# Estimates from a network trained on simulations (not simulated directly)

Crystal & Symmetry & Method & n$_{max}$ − n$_{min}$ \\
\hline
CaFe4O7 & C2/c & ML-r²SCANh, of the electrons alone, at long wavelengths & 0.097 \\
Fe6O7 & Cmcm & ML-HSE06 & 0.292 \\